Estimates, from a fitted model

Table. ML-estimated hardness [HV].
TaSbMoW 622
NdSiPd 518
Mo0.1W0.9C 2859
YNbO3.96Te0.04 537
AsAg3 155
Al8Si3O10 1309
B6La0.52Nd0.48 2499
Tl4YbBe3 223
Zr3Ge2 782
CaCr2S4 407
N6.6Br0.4O5 109
Sn2AlN 460
Mg2VIr5C2 (space group P4/mbm) 901
V5GeB2 1785
Pr0.06Gd2.94Tl 144
CuZn2GaTe4 210
Cu0.05As1.9Te2.75O0.15 128
La2Mo2Zn 339
Eu1.5Y0.5O 263
EuNdCuSe3 202
Gd10CoAl3 228
ZrTm2Sb2 408
YFe7.25Al4.75 919
ordered AgCd0.5Zn1.5InSe4 164